Estimates for ideal, clean interfaces

Calculations on the R-3m KNdS2(0001)/P-3m1 CaMg2Bi2(10-11) interface with surrogate r²SCAN+rVV10 yield a work of separation of 0.31 J/m².